Machine-learning estimates for materials that may not exist.

Q: What does ML-r2SCAN+rVV10 with HSE06 band edges give for hexagonal AlN (101̄0) with a rock-salt GdSb (100) overlayer (remark: this method failed a lab check; 4f levels left out)?
A: The Schottky barrier to the conduction band is 2.63 eV.

Q: What does ML-r2SCAN+rVV10 with HSE06 band edges give for cubic CaTe (100) with a cubic Laves phase PrPt₂ (100) overlayer (remark: this method failed a lab check; 4f levels left out)?
A: The Schottky barrier to the conduction band is 0.71 eV.

Task: estimate the ML-r2SCAN+rVV10 with HSE06 band edges result for cubic BaF₂ (111) with an orthorhombic ScSi (111) overlayer, lattice match 3 (remark: this method failed a lab check).
Answer: Schottky barrier to the conduction band 2.19 eV

Q: What does ML-r2SCAN+rVV10 with HSE06 band edges give for Fm-3m TbTe(100) on I-43m Li3NbO4(100) (remark: this method failed a lab check; 4f levels left out)?
A: The Schottky barrier to the conduction band is 0.59 eV.

Task: estimate the ML-r2SCAN+rVV10 with HSE06 band edges result for trigonal MgBe₂N₂ (0001) with an orthorhombic Pt₃Ge₂ (001) overlayer, lattice match 4 (remark: this method failed a lab check).
Answer: Schottky barrier to the conduction band 3.78 eV

Q: What does ML-r2SCAN+rVV10 with HSE06 band edges give for I4/mmm MoSi2(001) on C2/m HgCdO2(100) (remark: this method failed a lab check)?
A: The Schottky barrier to the conduction band is 0.04 eV.

Task: estimate the ML-r2SCAN+rVV10 with HSE06 band edges result for cubic CdTe (110) with a cubic ZrN (100) overlayer (remark: this method failed a lab check).
Answer: Schottky barrier to the conduction band 0.24 eV

Task: estimate the ML-r2SCAN+rVV10 with HSE06 band edges result for orthorhombic BaTiO₃ (010) with a cubic LaSb (100) overlayer (remark: this method failed a lab check).
Answer: Schottky barrier to the conduction band 0.18 eV

Q: What does ML-r2SCAN+rVV10 with HSE06 band edges give for monoclinic LaVO₄ (011) with a hexagonal TaSi₂ (0001) overlayer (remark: this method failed a lab check)?
A: The Schottky barrier to the conduction band is 0.80 eV.

Q: What does ML-r2SCAN+rVV10 with HSE06 band edges give for P6/mmm ZrB2(10-11) on C2/m Sc2Si2O7(110) (remark: this method failed a lab check)?
A: The Schottky barrier to the conduction band is 1.62 eV.

Q: What does ML-r2SCAN+rVV10 with HSE06 band edges give for PbFCl-type CaHBr (001) with a cubic TiC (100) overlayer (remark: this method failed a lab check)?
A: The Schottky barrier to the conduction band is 1.84 eV.

Task: estimate the ML-r2SCAN+rVV10 with HSE06 band edges result for monoclinic Y₂SiO₅ (101̄) with a fcc Pt (111) overlayer (remark: this method failed a lab check).
Answer: Schottky barrier to the conduction band 3.40 eV

Task: estimate the ML-r2SCAN+rVV10 with HSE06 band edges result for P63/mmc Ta4AlC3(0001) on Pmc21 AlGaN2(010) [wurtzite (10-10)] (remark: this method failed a lab check).
Answer: Schottky barrier to the conduction band 1.71 eV

Task: estimate the ML-r2SCAN+rVV10 with HSE06 band edges result for TiSi2-type RuAl₂ (001) with a bcc W (111) overlayer (remark: this method failed a lab check).
Answer: Schottky barrier to the conduction band 0.74 eV

Q: What does ML-r2SCAN+rVV10 with HSE06 band edges give for trigonal Pd₃P₂S₈ (0001) with a L10 MnPt (001) overlayer (remark: this method failed a lab check)?
A: The Schottky barrier to the conduction band is 0.94 eV.

Q: What does ML-r2SCAN+rVV10 with HSE06 band edges give for rhombohedral Al₂O₃ (011̄2) with a tetragonal Zr₃Si (100) overlayer (remark: this method failed a lab check)?
A: The Schottky barrier to the conduction band is 3.21 eV.

Q: What does ML-r2SCAN+rVV10 with HSE06 band edges give for tetragonal LaCuOSe (100) with a β′-NbRu (101) overlayer (remark: this method failed a lab check)?
A: The Schottky barrier to the conduction band is 1.29 eV.

Q: What does ML-r2SCAN+rVV10 with HSE06 band edges give for hexagonal WS₂ (0001) with a MAX-phase Zr₂InN (0001) overlayer (remark: this method failed a lab check)?
A: The Schottky barrier to the conduction band is 0.62 eV.

Q: What does ML-r2SCAN+rVV10 with HSE06 band edges give for cubic CdSe (110) with an α-Pt₂Si (112) overlayer (remark: this method failed a lab check)?
A: The Schottky barrier to the conduction band is 0.02 eV.

Task: estimate the ML-r2SCAN+rVV10 with HSE06 band edges result for tetragonal GeO₂ (110) with a TiSi₂ (021) (Cmcm) overlayer (remark: this method failed a lab check).
Answer: Schottky barrier to the conduction band 0.28 eV

Task: estimate the ML-r2SCAN+rVV10 with HSE06 band edges result for tetragonal TeO₂ (100) with a body-centered tetragonal In (110) overlayer (remark: this method failed a lab check).
Answer: Schottky barrier to the conduction band 1.53 eV

Q: What does ML-r2SCAN+rVV10 with HSE06 band edges give for tetragonal AgLaOS (001) with a rutile IrO₂ (110) overlayer (remark: this method failed a lab check)?
A: The Schottky barrier to the conduction band is 1.80 eV.

Q: What does ML-r2SCAN+rVV10 with HSE06 band edges give for orthorhombic Si₂CN₄ (100) with a cubic LaH₂ (110) overlayer (remark: this method failed a lab check)?
A: The Schottky barrier to the conduction band is 2.20 eV.

Task: estimate the ML-r2SCAN+rVV10 with HSE06 band edges result for monoclinic InGa₃N₄ (010) [wurtzite (11-20)] with a fcc Ag (100) overlayer (remark: this method failed a lab check).
Answer: Schottky barrier to the conduction band 0.56 eV